Estimates for ideal, clean interfaces

We ran ML-r²SCAN+rVV10 on KCl (100) covered by Ga4GeO8 (001) and found that its work of separation is 0.49 J m⁻².
When C2/m NbSb2(20-1) on Cmc21 Mg2PN3(100) is calculated with ML-r²SCAN+rVV10 (remark: this method failed a lab check: work of separation), the work of separation is 0.72 J m⁻².
When WB (001) covered by TaNi2 (110) is calculated with ML-r²SCAN+rVV10, the work of separation is 5.33 J m⁻².
We ran ML-r²SCAN+rVV10 on SeO2 (100) covered by TiGa3 (112) (remark: this method failed a lab check: work of separation) and found that its work of separation is 0.89 J m⁻².
We ran ML-r²SCAN+rVV10 on the Pd (111)/CaMoO4 (001) interface (remark: this method failed a lab check: a work of adhesion's change between two substrates) and found that its work of separation is 0.76 J m⁻².
When Im-3m K(100) on Fd-3m PrPt2(100) is calculated with ML-r²SCAN+rVV10, the work of separation is 1.32 J m⁻².
We ran ML-r²SCAN+rVV10 on P63/mmc Ru(10-10) on Pm-3m HfRu(110) and found that its work of separation is 5.3 J m⁻².
We ran ML-r²SCAN+rVV10 on LaZn (110) covered by Pd4S (100) and found that its work of separation is 3.53 J m⁻².
When P63/mmc Hf(10-10) on P63/mmc NiSb(10-10) is calculated with ML-r²SCAN+rVV10, the work of separation is 3.36 J m⁻².
When ScPt3 (110) covered by YSe (100) is calculated with ML-r²SCAN+rVV10, the work of separation is 3.01 J m⁻².
When P (010) covered by MgO (100) is calculated with ML-r²SCAN+rVV10, the work of separation is 0.4 J m⁻².
When Pm-3m Ti3InN(110) on Cmcm HfGe2(021) is calculated with ML-r²SCAN+rVV10, the work of separation is 3.69 J m⁻².
When Ag2F (01-11) covered by Lu (10-11) is calculated with ML-r²SCAN+rVV10, the work of separation is 4.36 J m⁻².
When cubic GeTe (100) covered by PbCl2 (100) is calculated with ML-r²SCAN+rVV10, the work of separation is 0.27 J m⁻².
When W2B (101) covered by MoC (10-10) is calculated with ML-r²SCAN+rVV10, the work of separation is 5.36 J m⁻².
When cubic GeTe (100) covered by CoO (100) is calculated with ML-r²SCAN+rVV10, the work of separation is 0.74 J m⁻².
When K2O (111) covered by NiCl2 (0001) is calculated with ML-r²SCAN+rVV10, the work of separation is 0.33 J m⁻².
We ran ML-r²SCAN+rVV10 on P63/mmc Ti2InN(0001) on C2/m CuNbO3(021) (remark: this method failed a lab check: work of separation) and found that its work of separation is 3.49 J m⁻².
We ran ML-r²SCAN+rVV10 on P-3m1 Ag2F(10-10) on Cmcm TaB(001) and found that its work of separation is 3.03 J m⁻².
When Mo2C (111) covered by Au (100) is calculated with ML-r²SCAN+rVV10, the work of separation is 3.17 J m⁻².
We ran ML-r²SCAN+rVV10 on SrHg (100) covered by Ta2GaC (0001) and found that its work of separation is 2.72 J m⁻².
We ran ML-r²SCAN+rVV10 on Ni(111) on Al-ended LiAlO2(101) (γ-LiAlO2 structure) (remark: this method failed a lab check: a work of adhesion's change between two substrates) and found that its work of separation is 1.58 J m⁻².
When MoP (0001) covered by LaBi (100) is calculated with ML-r²SCAN+rVV10, the work of separation is 2.44 J m⁻².
We ran ML-r²SCAN+rVV10 on the NiAl (110)/RhSi (110) interface (remark: this method has passed no lab check, and failed one on pairs that react) and found that its work of separation is 2.82 J m⁻².